# Values estimated by a neural network for real and hypothetical materials

[ML-r²SCAN] orthorhombic AgMo3 [Cmcm, #63], (0 1 0) slab: WF = 4.14 eV